Properties predicted by machine learning for materials that may not exist:

According to ML-DFT (r2SCAN), GaMoWB2 (space group Pmmn, No. 59) has a heat of formation of -0.3 eV atom⁻¹.
At the ML-DFT (r2SCAN) level, the (101) surface of LiScGe2O6 (space group C2/c) shows a VBM depth below vacuum of 7.2 eV.
According to ML-DFT (r2SCAN), an AuCuY(0 1 0) slab (space group Cmcm, No. 63) has a WF of 4.1 eV.
According to ML-DFT (r2SCAN), Tl3W on amorphous Al2O3 (remark: a learned potential made the glass; this method failed a lab check) has an effective workfunction Φ_eff of 3.8 eV.
According to ML-r2SCAN+rVV10 with HSE06 band edges, a film of TlCl (110) [Pm-3m] on In4Se3 (010) [Pnnm] has a VBM of TlCl relative to In4Se3 of -1.6 eV.
At the ML-DFT (r2SCAN) level, an AlCo gate on amorphous SiO2 (remark: a learned potential made the glass; this method failed a lab check) shows an effective workfunction Φ_eff of 4.0 eV.
According to ML-DFT (r2SCAN), Cu4ScY (space group Immm, No. 71) has a predicted Eg of 0.0 eV.
According to ML-r2SCAN+rVV10, the Eu–Cs antisite pair in Hg2EuRb2CsS6 (space group R-3m, No. 166) (charge: 0) has a close anti-site pair energy of 1.0 eV.
According to ML-DFT (r2SCAN), Pd4Rh2Co3 (space group Cm, No. 8) has an unscreened plasma frequency of 4.9 eV.
At the ML-DFT (r2SCAN) level, an isolated Ga impurity in Rh (space group Fm-3m, No. 225) shows a heat of solution with respect to the pure elemental solute of -1.2 eV.
According to ML-r2SCAN+rVV10, Sr2Ge2Sb (space group P4/mbm, No. 127) has a heat of formation of -0.7 eV atom⁻¹.
At the ML-r2SCAN+rVV10 with HSE06 band edges level, a film of Ba3Nb2O8 (01-12) [R-3m] on PbTe (100) [Fm-3m], lattice match 2 shows a VBM of Ba3Nb2O8 relative to PbTe of -3.1 eV.
According to ML-r2SCAN+rVV10, 1L MoS2 in contact with CoSi2 (111) has an energy per unit area to separate the interface into unrelaxed slabs of 0.4 J/m².
At the ML-DFT (r2SCAN) level, a neutral zinc-site vacancy in Ni9Cu2Zn3AlSr12 (space group P-4m2, No. 115) (at the Zn-rich extreme) shows a formation energy of 1.1 eV.
According to ML-r2SCAN+rVV10 with HSE06 band edges, 1L MoSe2 in contact with NbSe2 (remark: this method failed a lab check) has an n-SBH of 1.6 eV.
According to ML-r2SCAN+rVV10, TlNa5F8 (space group Immm, No. 71) has an electron effective mass m* of 0.9 mₑ.